NaCrTe2 (P63/mmc, No. 194) was studied in ML-HSE06 hybrid DFT, where its electronic permittivity equals 9.6.
Within ML-r2SCAN meta-GGA, TlInO2 (I-42d, No. 122) is found to have an electronic permittivity of 5.28.
Within ML-r2SCAN meta-GGA, Sr3ScNb4N3O10 (P-1, No. 2) is found to have an electronic permittivity by r2SCAN of 5.67.
Ag2Mo2RuSe4S4 (C2, No. 5) was studied in ML-HSE06 hybrid DFT, where its electronic permittivity equals 8.9.
Within ML-HSE06 hybrid DFT, magnesium silicon diphosphide (P-4m2, No. 115) is found to have an electronic permittivity of 7.51.
Within ML-r2SCAN meta-GGA, silver monobromide (P63mc, No. 186) is found to have an electronic permittivity by r2SCAN of 4.10.
Within ML-PBE0, Li2KTaO4 (R-3, No. 148) is found to have an electronic permittivity of 2.55.
Within ML-r2SCAN meta-GGA, KGeIO6 (P312, No. 149) is found to have an electronic permittivity of 2.91.
CaMgCu4SnGeO8 (Cc) was studied in ML-r2SCAN meta-GGA, where its electronic permittivity equals 4.80.
Pd2O(SO4) (Pmma) was studied in ML-HSE06, on the structure from r2SCANh, where its electronic permittivity in HSE06 equals 5.07.
Sr2YGa3HfSi2O14 (C2, No. 5) was studied in ML-HSE06 hybrid DFT, where its electronic permittivity equals 3.12.
Mg2GeS3 (Cc, No. 9) was studied in ML-HSE06, on the structure from r2SCAN+rVV10, where its electronic permittivity in HSE06 equals 5.39.
Within ML-r2SCAN meta-GGA, BiCu2SbS4 (Pmc21) is found to have an electronic permittivity by r2SCAN of 12.4.
Mg6Zr15Ni4O40 (C2/m, No. 12) was studied in ML-r2SCANh, where its electronic permittivity equals 4.07.
In2Si3 (P-4c2, No. 116) was studied in ML-HSE06 hybrid DFT, where its electronic permittivity equals 15.2.
Within ML-r2SCAN meta-GGA, CaFe4V2O12 (R3m) is found to have an electronic permittivity by r2SCAN of 5.38.
Within ML-HSE06 hybrid DFT, BaPtPO6 (P312, No. 149) is found to have an electronic permittivity of 5.41.
Na4Ti5O12 (P-3m1) was studied in ML-r2SCAN meta-GGA, where its electronic permittivity by r2SCAN equals 4.68.
KPrP4O12 (P21, No. 4) was studied in ML-r2SCAN meta-GGA, where its electronic permittivity by r2SCAN equals 2.56.
Within ML-r2SCAN meta-GGA, KNbWO6 (Cc, No. 9) is found to have an electronic permittivity of 4.47.
HfTiAl2S7 (P4mm, No. 99) was studied in ML-r2SCAN and r2SCAN+rVV10, where its electronic permittivity equals 7.04.
Within ML-r2SCAN meta-GGA, CuTiSiSe4 (I-4, No. 82) is found to have an electronic permittivity of 8.5.
Within ML-r2SCAN meta-GGA, Sm3WO6Cl3 (P63/m) is found to have an electronic permittivity by r2SCAN of 4.42.
C12H10N4 (P21212, No. 18) was studied in ML-r2SCAN meta-GGA, where its electronic permittivity by r2SCAN equals 2.94.
ZnIn2GeN4 (I-42m, No. 121) was studied in ML-r2SCANh, where its electronic permittivity equals 6.29.
KSrHfTaO6 (F-43m) was studied in ML-r2SCAN meta-GGA, where its electronic permittivity by r2SCAN equals 4.35.
YSnF7 (P21, No. 4) was studied in ML-r2SCAN meta-GGA, where its electronic permittivity by r2SCAN equals 2.17.
wurtzite-derived Zn3MoN4 was studied in ML-r2SCAN meta-GGA, where its electronic permittivity equals 7.01.
HfV4O6 (C2/m, No. 12) was studied in ML-HSE06 hybrid DFT, where its electronic permittivity equals 5.24.
ordered Mg0.5Hg0.5S (Pbcm, No. 57) was studied in ML-HSE06, on the structure from r2SCAN+D4, where its electronic permittivity in HSE06 equals 4.99.
ScTa3O9 (P-6c2) was studied in ML-r2SCAN meta-GGA, where its electronic permittivity equals 3.92.
Lu3RhO6 (P21/c, No. 14) was studied in ML-r2SCAN meta-GGA, where its electronic permittivity equals 5.21.